About these data: all values are estimated by a machine-learned model of the named method and are neither calculated nor measured. Some random noise has been added.

We report the ML-predicted r2SCAN meta-GGA interface segregation energy (lowest-energy interface site minus semiconductor bulk site) for a single carbon atom replacing Si at the plane of contact between TiNi$_{3}$ and Si(111) (remark: an idealized interface) as -0.43 eV.
Our ML-predicted HSE06 hybrid DFT estimate of the association energy (neutral pair from neutral constituents, energy cost of separating the pair) for a pair made of a Pt interstitial defect and a Mn interstitial defect in tetragonal HfO4Si (I41/amd) is 1.9 eV.
Based on ML-predicted HSE06 hybrid DFT, the total binding energy (fully separated minus clustered, neutral charge states throughout) for a vacancy decorated with three Sb and one Ga on adjacent substitutional sites in diamond-cubic Ge is estimated at about 5.2 eV.
The ML-predicted r2SCAN meta-GGA data give the segregation energy (best interface site versus semiconductor bulk, negative values favour pile-up) for zinc substituting for Si sitting between the Zr$_{2}$Si film and the SiGe(110) surface (remark: an idealized interface) as -1.47 eV.
The ML-predicted r2SCAN meta-GGA result for the minimum segregation energy (interface minus semiconductor interior, at the most favourable site) of phosphorus on the Si sublattice placed at the Sn-on-Si(110) interface (remark: an idealized interface) is -0.7 eV.
